Machine-learning estimates, not calculations

* C2/m Sr2Ru3O10(100) on P-6c2 BaTiSi3O9(0001): ML-r²SCAN+rVV10 (remark: this method failed a lab check: work of separation) work of separation per unit area 0.93 J m⁻²
* IrGe (001) [Pnma]/RbTmS2 (10-14) [R-3m] interface: ML-r²SCAN+rVV10 (remark: this method failed a lab check: work of separation) work of separation per unit area 0.92 J m⁻²